Formula & Space group & Functional & Result \\
\hline
Na2BeF4 & Cmcm & ML-r2SCAN meta-GGA & optical permittivity ε$_{opt}$ 1.86 \\
Be$_5$CoO$_6$ & C2/m, No. 12 & ML-r2SCAN+U and HSE06 & optical permittivity ε$_{opt}$ 3.27 \\
GeO & Pmn21 & ML-HSE06 hybrid DFT & optical permittivity ε$_{opt}$ 5.53 \\
BaAu$_2$SiSe$_3$S & C2/m, No. 12 & ML-r2SCAN meta-GGA & optical permittivity ε$_{opt}$ 6.55 \\
Tb$_3$SbS$_6$ & P2$_1$/m, No. 11 & ML-r2SCAN and r2SCAN+rVV10 & optical permittivity ε$_{opt}$ 7.81 \\
MgAlSbSe & R3m & ML-r2SCAN meta-GGA & ε$_∞$ (r2SCAN) 6.82 \\
K$_2$Ca(SeO$_3$)$_2$ & R$\bar{3}$, No. 148 & ML-r2SCAN and r2SCAN+rVV10 & optical permittivity ε$_{opt}$ 2.81 \\
C9H16N3O2P & P21 & ML-r2SCAN and HSE06 & optical permittivity ε$_{opt}$ 2.56 \\
TaMnFe$_5$O$_{11}$ & P$\bar{1}$, No. 2 & ML-HSE06 hybrid DFT & optical permittivity ε$_{opt}$ 5.52 \\
SrTiTeO$_6$ & P312, No. 149 & ML-r2SCAN meta-GGA & ε$_∞$ (r2SCAN) 3.68 \\
Sm$_3$(AlO$_3$)S$_3$ & P$\bar{1}$, No. 2 & ML-HSE06 hybrid DFT & optical permittivity ε$_{opt}$ 5.10 \\
Hf$_2$MoO$_7$ & R3m, No. 160 & ML-r2SCAN meta-GGA & ε$_∞$ (r2SCAN) 3.79 \\